Estimates, from a fitted model

ML-estimated melting point [kelvin]
CaAu, 1319
SeOCl2, 257
CsNb2PS10, 998
Lu4Hf3S12 (P-1), 1880
silver phosphide (Ag3P), 953
TiSc7, 1601
CsCuTe2Cl11, 503
Cd(ReO4)2 (#164), 875
FeOs (#221), 2272
NbSn3I3Cl8, 508
Rb8NaGaFe3F21, 1026
YbNdMg3Zn, 912
BaIn2SnS6, 1213
CuSbAu, 887
Li0.94CoSb0.02O1.98, 1751
TcSi6, 1472